Estimates from a network trained on simulations for possibly hypothetical materials.

compound; space group; case; method; remark; result
CuRh2 on ZnO(10-10); -; -; ML-r2SCAN; -; interface energy 1.8 J/m2
PuSi3; No. 221; (110) face; ML-r2SCAN; -; workfunction 4.1 eV
NdPt2Ge2; No. 139; -; ML-r2SCAN; 4f levels left out; estimated energy gap 0.0 eV
Mo3S4; R-3; -; ML-r2SCAN; -; average linear thermal expansivity at T = 300 K 9 10⁻⁶/K